Learned estimates of DFT results for materials that may not exist (not calculations).

When the GaSb/In0.4375Al0.5625As0.5Sb0.5 heterojunction, strained to InP (110) is calculated with ML-HSE06 + spin-orbit coupling (remark: this method failed a lab check), the electron barrier from the first layer into the second is 0.01 eV.
We ran ML-r2SCAN with HSE06 band edges on the diamond(110)/Pd interface (remark: this method failed a lab check) and found that its electron barrier is 3.97 eV.
We ran ML-r2SCAN+U on tetragonal CoMnNiO4 (P4122, #91) and found that its shear modulus is 69 GPa.
When the Sr-terminated SrSnO3(010)/Pb(001) interface is calculated with ML-r2SCAN+rVV10 with HSE06 band edges, the electron barrier is 0.60 eV.
When bilayer TiNBr (space group 59) is calculated with ML-r2SCAN+rVV10 (remark: this method failed a lab check), the work of separation is 0.245 J/m².
We ran ML-r2SCAN+D3 on amorphous S67Sb7Se26 (remark: a learned potential made the glass) and found that its formation energy is 0.05 eV/atom.
When Sr vacancy in SrGa2As2 (P21/c) (in the growth that favours it most) is calculated with ML-r2SCAN+rVV10 with HSE06 band edges (remark: further charges may be stable), the formation energy with Fermi level in mid gap is 0.78 eV.
We ran ML-r2SCAN+rVV10 with HSE06 band edges on S on Cu's site in Al2Zn4Ga6FeCu6S20 (P-4) (remark: further charges may be stable) and found that its transition level above valence band (+1/0) is 0.49 eV.
When Dy3Co6Si5 (I4/mcm) is calculated with ML-r2SCAN meta-GGA, the shear modulus is 92 GPa.
When Na10GaP2S8F7 (P-1) is calculated with ML-r2SCAN meta-GGA, the hole mass is 5.4 m_e.
We ran ML-r2SCAN+rVV10 with HSE06 band edges on I4/m Zr5Te4(100) on R-3m CdCl2(0001) (remark: this method failed a lab check) and found that its electron barrier is 0.17 eV.
When Hf0.65Zr0.25Mg0.1O1.9 glass is calculated with ML-r2SCAN+rVV10 (remark: a learned potential made the glass), the Young's modulus is 146 GPa.
When Ti0.49Si0.31B0.2O1.9 glass is calculated with ML-r2SCAN+rVV10 (remark: a learned potential made the glass), the density is 2.87 g/cm³.
When orthorhombic Cs2PrF5 (Pnma, #62) is calculated with ML-r2SCAN+rVV10, the electron effective mass is 0.60 m_e.
We ran ML-r2SCAN+rVV10 on B8H12O4 (P-1) and found that its formation energy is -0.55 eV/atom.
We ran ML-r2SCAN with HSE06 band edges on tin-site vanadium in LiNbO3-type magnesium metastannate (at the chemical potential limit most favorable to the defect) (remark: further charges may be stable) and found that its formation energy with Fermi level in mid gap is -0.02 eV.
We ran ML-r2SCAN meta-GGA on trigonal ZrMgTeO6 (P312, #149) and found that its electronic permittivity is 3.87.
When the In0.25Al0.5625Ga0.1875Sb/InGaSb (In content 18.75%) heterojunction, strained to InP0.5Sb0.5 (110) is calculated with ML-HSE06 + spin-orbit coupling (remark: this method failed a lab check), the electron barrier from the first layer into the second is -0.60 eV.
When the MgS0.625Se0.125Te0.25/In0.375Al0.3125Ga0.3125Sb heterojunction, strained to In0.375Ga0.625As (001) is calculated with ML-HSE06 + spin-orbit coupling (remark: this method failed a lab check), the electron barrier from the first layer into the second is -0.25 eV.
When HgSbP (P3m1) is calculated with ML-r2SCAN meta-GGA, the bulk modulus is 28.7 GPa.
When rhombohedral PrScN2 (R-3c, #167) is calculated with ML-r2SCAN meta-GGA, the shear modulus is 104 GPa.
We ran ML-r2SCAN+rVV10 on single-layer MoSSe (Se side down)/ZrSiS and found that its unrelaxed work of separation is 0.30 J/m².
We ran ML-r2SCANh on triclinic InY7O12 (P-1, #2) (remark: without LO-TO splitting) and found that its highest zone-center phonon is 611 cm-1.
We ran ML-HSE06 + spin-orbit coupling on Hg0.5Cd0.5S0.8125Te0.1875/InAs on GaSb(001) (remark: this method failed a lab check) and found that its electron barrier from the first layer into the second is 0.02 eV.